{"compound": "Pd₇Cu₄₈GaMn₈", "space_group": "Fm3̄m", "method": "ML-r2SCAN meta-GGA", "plasma frequency [eV]": 4.35}
{"compound": "amorphous Si57Ca34B9 oxynitride with 59% N", "method": "ML-r2SCAN with HSE06's shift", "remark": "a learned potential made the glass; this method failed a lab check", "estimated Tauc gap [eV]": 4.76}
{"compound": "iron (110) [Im3̄m] contact on praseodymium orthotantalate (100) [P2₁/c]", "method": "ML-r2SCAN+rVV10 with HSE06 band edges", "remark": "this method failed a lab check; 4f levels left out", "electron barrier [eV]": 0.60}
{"compound": "Ni₂Ga₃ in contact with F-terminated diamond (111)", "method": "ML-r2SCAN meta-GGA", "interface energy [J/m²]": -4.33}
{"compound": "InₓGa₁₋ₓSb (x = 0.1875)/Zn₀.₂₅Cd₀.₁₂₅Mg₀.₆₂₅Se heterojunction, pseudomorphic on InP(001)", "method": "ML-HSE06 + SOC", "remark": "this method failed a lab check", "electron barrier from the first layer into the second [eV]": -0.02}
{"compound": "C₁₂H₂₄BCl₂N₆O₇", "space_group": "C2", "method": "ML-r2SCAN+rVV10", "bulk modulus [GPa]": 17.4}
{"compound": "Na3Ca2USe6", "space_group": "C2/m", "method": "ML-r2SCAN meta-GGA", "mean electron effective mass [electron masses]": 7.0}
{"compound": "CoNb", "space_group": "Fd3̄m", "system": "(310) facet", "method": "ML-r2SCAN meta-GGA", "work function [eV]": 4.05}
{"compound": "MoW electrode on zirconia, with 7 O/nm² at the interface", "method": "ML-r2SCAN meta-GGA", "remark": "a learned potential made the glass", "unrelaxed work of separation [J/m²]": 2.91}
{"compound": "amorphous Ba₀.₅₁In₀.₃₄Sn₀.₁₅O₁.₃₂", "method": "ML-r2SCAN+rVV10", "remark": "a learned potential made the glass", "density [g/cm³]": 5.94}
{"compound": "1L antimonene in contact with palladium (100)", "method": "ML-r2SCAN+rVV10", "unrelaxed work of separation [J/m²]": 2.37}
{"compound": "1L WSi₂N₄ in contact with Ta₂Se", "method": "ML-r2SCAN+rVV10", "unrelaxed work of separation [J/m²]": 0.35}